FeMn2Si6 (space group P4/mmm) / ML-DFT (r2SCAN) / universal anisotropy index: 0.23
LaRuAg (space group P3) / ML-DFT (r2SCAN) / universal anisotropy index: 0.6
CuTe12H16N2O8 (space group P-1) / ML-r2SCAN+rVV10 / universal anisotropy index: 1.8
Na2SnN4H8 (space group P2_1/c) / ML-DFT (r2SCAN) / universal anisotropy index: 1.0
ThAgCsSe3 (space group Cmcm) / ML-r2SCAN+rVV10 / universal anisotropy index: 1.4
Zr2IrMg8 (space group P4/mmm) / ML-DFT (r2SCAN) / universal anisotropy index: 1.0
Ca3GeH2 (space group Cmcm) / ML-DFT (r2SCAN) / universal anisotropy index: 0.3
SnTiSe3 (space group Pnma) / ML-r2SCAN+rVV10 / universal anisotropy index: 1.5
NiTcFeO4 (space group Imma) / ML-r2SCAN+U / universal anisotropy index: 0.4
BaLa2Si4Ag6Sn2 (space group I4/mmm) / ML-DFT (r2SCAN) / universal anisotropy index: 0.17
Ni11Al4Mn4Y3 (space group P4/mmm) / ML-DFT (r2SCAN) / universal anisotropy index: 0.6
La4TeS5 (space group Immm) / ML-r2SCAN+rVV10 / universal anisotropy index: 1.6
Ru2CaCdO8 (space group R-3) / ML-DFT (r2SCAN) / universal anisotropy index: 1.7
BiMnLuCaC (space group P-6m2) / ML-DFT (r2SCAN) / universal anisotropy index: 0.4
Ru3Zn2V3O17 (space group P4/n) / ML-r2SCAN+U+rVV10 / universal anisotropy index: 1.5
Ir5ScZr4 (space group P4/mmm) / ML-DFT (r2SCAN) / universal anisotropy index: 1.8